Estimated by a model fitted to DFT

ML-estimated HSE06 predicts that the B_Si-Ga_C pair in 4H-SiC (P63mc) has a complex binding energy for total charge +2 of 2.4 eV.
ML-predicted HSE06 gives Lu on Hf's site next to Si on O's site in HfO2 (Pca21) (remark: shallow levels aren't counted) a thermodynamic +3/+1 level above the valence band of 2.98 eV.
ML-HSE06 predicts that Hf(Al) diffusing via V(Al) in the -2 charge state in AlN (wurtzite) has a migration barrier of 2.68 eV.
surrogate HSE06 predicts that the P_O-Si_Ga complex in β-Ga2O3 has an energy gain upon P_O(+1) + Si_Ga(+1) → P_O–Si_Ga(+2) of -0.6 eV.
ML-predicted HSE06 predicts that C on O's site next to Ca on Si's site in alpha-quartz SiO2 (P3221) (remark: shallow levels aren't counted) has a ε(-2/-3) − E_V of 6.54 eV.
surrogate HSE06 predicts that arsenic in place of one gallium atom next to germanium substituting for gallium in wurtzite GaN (remark: shallow levels aren't counted) has a charge transition level (+3/+1) below the conduction band minimum of 1.23 eV.
ML-estimated HSE06 predicts that a nearest-neighbor pair of S replacing a Si atom and substitutional O on the Si sublattice in silicon has a fixed-charge binding energy for O_Si(+1) + S_Si(+1) → O_Si–S_Si(+2) of 2.55 eV.
ML-HSE06 gives Fe substituting for Zr next to a vacant Zr site in monoclinic ZrO2 (P21/c) a complex binding energy, Fe_Zr(-2) + v_Zr(-4) → Fe_Zr–v_Zr(-6) of -1.2 eV.
ML-estimated HSE06 gives the nearest-neighbour configuration of the Mn-on-In substitution and the Lu-on-In substitution in bixbyite In2O3 a binding energy associated with Lu_In(0) + Mn_In(0) → Lu_In–Mn_In(0) of 0.07 eV.